Properties predicted by machine learning for known or invented materials (not calculations).

Mg<sub>3</sub>SnP<sub>2</sub>Se<sub>2</sub> (P3m1); ML-r²SCAN+rVV10; atomisation energy per atom 3.59 eV/atom
LaSc<sub>3</sub>S<sub>6</sub> (lanthanum scandium sulfide) (P-1); ML-r²SCAN; atomisation energy per atom 5.63 eV/atom
TeAs<sub>3</sub>Sb (Cm); ML-r²SCAN+rVV10; atomisation energy per atom 2.86 eV/atom
Zn-Mo-Pd-Rh compound Zn<sub>2</sub>Mo<sub>2</sub>Pd<sub>5</sub>Rh<sub>4</sub> (Pm); ML-r²SCAN; atomisation energy per atom 4.58 eV/atom
NH<sub>4</sub>LiWS<sub>4</sub> (I-4); ML-r²SCAN+rVV10; atomisation energy per atom 3.96 eV/atom
La-Sc-Ni-Mn compound LaScNi<sub>2</sub>Mn<sub>4</sub> (Amm2); ML-r²SCAN; atomisation energy per atom 3.95 eV/atom
Ni-Au compound Ni<sub>23</sub>Au<sub>19</sub> (Cmmm); ML-r²SCAN; atomisation energy per atom 4.02 eV/atom
Sc-Co-Ni-Au compound Sc<sub>9</sub>Co<sub>6</sub>Ni<sub>2</sub>Au (C2/m); ML-r²SCAN; atomisation energy per atom 4.69 eV/atom
Zr<sub>2</sub>V<sub>14</sub>Ga<sub>3</sub>Si<sub>8</sub>Ru (P3); ML-r²SCAN; atomisation energy per atom 5.19 eV/atom
BaCaMgAg<sub>3</sub>Sb<sub>4</sub> (P-4m2); ML-r²SCAN+rVV10; atomisation energy per atom 3.29 eV/atom
Mg2FeIrV2 (Ibam); ML-r²SCAN; atomisation energy per atom 4.25 eV/atom
TbFe14Ge (#65); ML-r²SCAN; atomisation energy per atom 4.62 eV/atom
Mg-Sc-Al-Co compound MgSc<sub>2</sub>Al<sub>2</sub>Co<sub>15</sub> (Pmn2<sub>1</sub>); ML-r²SCAN; atomisation energy per atom 4.55 eV/atom
Ca-Mn-Al compound CaMn<sub>2</sub>Al<sub>10</sub> (Fmmm); ML-r²SCAN; atomisation energy per atom 3.58 eV/atom
Sr2TcC18H18Br6 (P-3); ML-r²SCAN+rVV10; atomisation energy per atom 4.86 eV/atom
Co-Zr-Rh compound Co<sub>2</sub>ZrRh (Fm-3m); ML-r²SCAN; atomisation energy per atom 5.47 eV/atom
La-Sn compound La<sub>3</sub>Sn<sub>4</sub> (R-3m); ML-r²SCAN; atomisation energy per atom 4.34 eV/atom
Y-V-Ga compound Y<sub>4</sub>VGa<sub>3</sub> (Pmm2); ML-r²SCAN; atomisation energy per atom 4.19 eV/atom
Rb<sub>3</sub>Ba<sub>24</sub>Cu<sub>24</sub>P<sub>26</sub> (rubidium barium copper phosphide) (R-3m); ML-r²SCAN+rVV10; atomisation energy per atom 4.03 eV/atom
CsAsP2Se7 (#5); ML-r²SCAN+rVV10; atomisation energy per atom 3.05 eV/atom
Ra<sub>2</sub>Zr<sub>5</sub>N<sub>8</sub> (radium zirconium nitride) (Cm); ML-r²SCAN; atomisation energy per atom 6.22 eV/atom
NaKSe<sub>3</sub> (sodium potassium selenide) (Cmc2<sub>1</sub>); ML-r²SCAN+rVV10; atomisation energy per atom 2.93 eV/atom
Sc<sub>3</sub>InSe<sub>6</sub> (scandium indium selenide) (Pna2<sub>1</sub>); ML-r²SCAN+rVV10; atomisation energy per atom 4.80 eV/atom
Zr5Nb7 (Cmmm); ML-r²SCAN; atomisation energy per atom 6.04 eV/atom
La<sub>12</sub>Zr<sub>11</sub>MoO<sub>35</sub>F (I4<sub>1</sub>/amd); ML-r²SCAN; atomisation energy per atom 7.13 eV/atom
HfZr<sub>3</sub>Pa<sub>6</sub>WN<sub>6</sub> (C222<sub>1</sub>); ML-r²SCAN; atomisation energy per atom 7.10 eV/atom
Ca-Sc-In-Sn compound Ca<sub>2</sub>Sc<sub>13</sub>InSn<sub>4</sub> (P4/mbm); ML-r²SCAN; atomisation energy per atom 4.03 eV/atom
Cs<sub>2</sub>Sb<sub>2</sub>Te<sub>5</sub> (P-1); ML-r²SCAN+rVV10; atomisation energy per atom 2.72 eV/atom
NaCuGaF6 (P-31c); ML-r²SCAN; atomisation energy per atom 4.04 eV/atom
Cr-Mn-Rh compound CrMn<sub>2</sub>Rh<sub>5</sub> (I4/mmm); ML-r²SCAN; atomisation energy per atom 4.90 eV/atom
K<sub>2</sub>BeTiS<sub>4</sub> (potassium beryllium titanium sulfide) (P2<sub>1</sub>); ML-r²SCAN; atomisation energy per atom 4.23 eV/atom
YAg<sub>3</sub>Sb<sub>2</sub> (yttrium silver antimonide) (I4/mmm); ML-r²SCAN+rVV10; atomisation energy per atom 3.56 eV/atom